Estimates, from a fitted model

Columns: ML-estimated fundamental gap [electronvolts]; ML-estimated static dielectric constant; ML-estimated melting point T_m [K]
Ag2Ge0.95BeSn0.05S4: 2.82 8.7 1200
B2O6TiZn: 3.80 14.6 1400
I$_3$K [Pnma]: 1.77 7.4 510
BiPdSCl$_2$: 1.11 21.0 790
K0.97Rb0.03BiO2: 2.68 12.6 1100
NaInI$_4$O$_{11.92}$N$_{0.08}$: 4.16 11.0 780
Zn$_{1.84}$Ni$_{0.16}$AlO$_2$N: 3.35 8.6 1900
As$_2$Ag: 0.76 17.7 880